compound & symmetry & functional & hole effective mass including the polaron correction [m_0] \\
\hline
olivine-type Mg$_{2}$SnSe$_{4}$ & - & ML-r2SCAN & 1.30 \\
BaAcAlS4 & P21/m & ML-r2SCAN+rVV10 and r2SCAN & 2.08 \\
Gd3MnAlS7 & P63 & ML-r2SCAN & 2.41 \\
SrMo$_{2}$O$_{5}$(SiO$_{3}$)$_{2}$ & P-1, no. 2 & ML-r2SCAN+rVV10 and r2SCAN & 12.5 \\
RbPOBr4 & P21/c & ML-r2SCAN+rVV10 and r2SCAN & 7.6 \\
HgIn$_{14}$Se$_{14}$ & R3, no. 146 & ML-r2SCAN+rVV10 and r2SCAN & 1.12 \\
Hg2PCl2 & C2/m & ML-r2SCAN+rVV10 and r2SCAN & 1.86 \\
Co$_{2}$InAlSe$_{4}$ & I-4, no. 82 & ML-r2SCAN & 1.60 \\
La3BeInO7 & P63 & ML-r2SCAN & 6.7 \\
S$_{3}$Ge$_{2}$P$_{4}$ & C2/c, no. 15 & ML-r2SCAN+rVV10 and r2SCAN & 0.92 \\
Sr$_{2}$Mg$_{4}$AlIn$_{3}$N$_{8}$ & P3$_{2}$, no. 145 & ML-r2SCAN & 4.3 \\
Ba$_{6}$Te$_{5}$O & C2/m, no. 12 & ML-r2SCAN+rVV10 and r2SCAN & 1.14 \\
Sm$_{2}$O$_{2}$(O$_{2}$) & C2/m, no. 12 & ML-r2SCAN & 5.4 \\
Cu$_{4}$ZrTe$_{4}$ & I-42m, no. 121 & ML-r2SCAN+rVV10 and r2SCAN & 0.79 \\
BaCuScTeS2 & P-1 & ML-r2SCAN & 0.75 \\
CdCu$_{2}$Se$_{2}$ & Pnma, no. 62 & ML-r2SCAN & 0.71 \\
SiSe & C2 & ML-r2SCAN+rVV10 and r2SCAN & 0.77 \\
CsNa$_{3}$YHo$_{3}$S$_{8}$ & P2$_{1}$2$_{1}$2$_{1}$, no. 19 & ML-r2SCAN+rVV10 and r2SCAN & 2.19 \\
Li$_{2}$AsP$_{3}$O$_{6}$F$_{2}$ & Amm2, no. 38 & ML-r2SCAN+rVV10 and r2SCAN & 7.4 \\
InBSb$_{2}$ & R3m, no. 160 & ML-r2SCAN+rVV10 and r2SCAN & 0.260 \\
PdMoO$_{4}$ & Cmcm, no. 63 & ML-r2SCAN & 2.19 \\
BaSrAl$_{2}$Ag$_{2}$S$_{6}$ & P2$_{1}$/c, no. 14 & ML-r2SCAN & 1.81 \\
InSe$_{2}$ & C2/m, no. 12 & ML-r2SCAN+rVV10 and r2SCAN & 0.67 \\
Rb$_{4}$CdAs$_{2}$ & R-3m, no. 166 & ML-r2SCAN+rVV10 and r2SCAN & 5.5 \\